We used a machine-learned model to estimate what the named method would give for every value below; these are not calculations or measurements. Some random noise has been added.

In the case of a complex of a substitutional Ti atom and Zn at an interstitial site at nearest-neighbour separation in silicon, the pair stabilization energy (energy saved by combining two neutral defects into a neutral complex) from ML-estimated HSE06 is 3.4 eV.
Checked the ML-estimated r2SCAN best-site segregation energy (interface minus semiconductor interior) for Mn5Ge3 (Mn5Si3 type) on SiGe(110) with interstitial Ru at the interface (remark: an idealized interface) and got -3.1 eV.
For substitutional Zn in the interfacial region of NiGa/Ge(001) (remark: an idealized interface), we find the ML-estimated r2SCAN segregation energy (energy change on moving the dopant from inside the semiconductor to its most stable interface site) to be -0.76 eV.
The table lists the ML-estimated HSE06 interstitial-to-cluster binding energy for Si containing an interstitial Cu atom attached to a complex of one vacancy and four Al on adjoining lattice sites (remark: all defects neutral) as 2.10 eV.
